TaNi2(001)/CuInO2(01-12) was studied in ML-r2SCAN+rVV10 (remark: this method failed a lab check), where its interface separation energy equals 2.4 J/m^2.

a-Te-Ge-Si (12 at.% Ge and 5 at.% Si, balance Te) was studied in ML-r2SCAN+rVV10 (remark: a learned potential made the glass), where its mass per unit volume equals 5.4 g cm⁻³.

Within ML-r2SCAN+rVV10 with HSE06 band edges, ZnFe2O4(110) contacted by Cu2GeTe3(010) (remark: this method failed a lab check) is found to have a Schottky barrier height for electrons of 0.9 eV.

Mg_Al in cubic AlP (No. 216) was studied in an ML model of the study of a defect (r2SCAN, against HSE06's band edges) (remark: further charges may be stable), where its ΔHf of the defect at EF = E_VBM + Eg/2 in its most favorable growth limit equals 0.8 eV.